Output of a DFT surrogate for known or invented materials:

Compound & Method & Remark & Shift in threshold voltage [V] \\
\hline
amorphous SiO2/HfO2 with a mixed-oxide dipole layer (75% Ag, 25% Lu) & ML-r²SCAN & a learned potential made the glass; this method failed a lab check; the HfO2 is largely crystalline & -0.870 \\